- Sr$_4$TiCuGe$_2$O$_{11}$ (space group P-1, triclinic), neutral vacant Ge site, germanium-rich environment: ML-r2SCAN+U defect formation enthalpy ΔH$_f$ 7.7 eV
- BiAlTe$_2$ (space group P2/c, monoclinic), neutral vacant Bi site, bismuth-rich environment: ML-r²SCAN defect formation enthalpy ΔH$_f$ 0.3 eV
- PbSn$_3$O$_8$ (space group C222, orthorhombic), neutral vacant Pb site, lead-rich environment: ML-r²SCAN defect formation enthalpy ΔH$_f$ 8.3 eV
- BaSr$_2$CrO$_4$F (space group I4/mcm, tetragonal), neutral vacant Ba site, barium-rich environment: ML-r²SCAN defect formation enthalpy ΔH$_f$ 5.5 eV
- Ag$_3$Ge$_4$Te$_8$ (space group C2/m, monoclinic), neutral vacant Te site, tellurium-rich environment: ML-r2SCAN+rVV10 defect formation enthalpy ΔH$_f$ 0.8 eV
- Sr4Zr3NbO12 (space group Pm-3m), neutral O vacancy, O-rich: ML-r²SCAN defect formation enthalpy ΔH$_f$ 6.6 eV
- CdTi$_6$Sb$_4$ (space group Cmcm, orthorhombic), neutral vacant Sb site, antimony-rich environment: ML-r²SCAN defect formation enthalpy ΔH$_f$ 3.3 eV
- Ca$_2$PO$_3$N (space group Pnma, orthorhombic), neutral vacant N site, nitrogen-rich environment: ML-r²SCAN defect formation enthalpy ΔH$_f$ 4.0 eV